Machine-learning estimates, not calculations

| Compound | Theory | Remark | Ideal work of separation [J m⁻²] |
|---|---|---|---|
| Os(0001) on a Ta2O5(110) (B-type pentoxide type) substrate | ML-predicted r²SCAN+rVV10 | this method failed a lab check: a work of adhesion's change between two substrates | 1.47 |
| ErSb(100) grown on WC(10-10) | ML-predicted r²SCAN+rVV10 | - | 2.08 |
| Na3Sb(10-10) grown on hexagonal MoS2(0001) | ML-predicted r²SCAN+rVV10 | - | 0.38 |
| FeAl6(001) grown on Fe2B(101) | ML-predicted r²SCAN+rVV10 | - | 3.69 |
| Mo2N(001) grown on ZnCr2O4(100) | ML-predicted r²SCAN+rVV10 | this method failed a lab check: work of separation | 2.81 |
| CaGeN2(110) grown on Ca2Si(001) | ML-predicted r²SCAN+rVV10 | - | 1.35 |
| CoGe2(110) grown on LaH2(110) | ML-predicted r²SCAN+rVV10 | - | 2.1 |
| Al(100) grown on LaPt2(100) | ML-predicted r²SCAN+rVV10 | - | 3.26 |
| NbTe2(10-1) grown on Ni2Ge(001) | ML-predicted r²SCAN+rVV10 | - | 1.4 |
| Li3As(0001) grown on SnTe(111) | ML-predicted r²SCAN+rVV10 | - | 0.72 |
| Ti2O(10-10) grown on ScB2(11-20) | ML-predicted r²SCAN+rVV10 | - | 4.14 |
| KI(100) grown on MgSe(100) | ML-predicted r²SCAN+rVV10 | - | 0.25 |